Machine-learning estimates, not calculations

According to estimated r2SCAN+rVV10, I-42d MgGeP$_2$ (110) on top of Fm-3m K$_2$O (110) has an ideal work of separation of 0.94 J/m².
According to estimated r2SCAN+rVV10, P4/mmm FePt (001) on top of I4/mcm Ir$_3$Si (110) has an ideal work of separation of 6.39 J/m².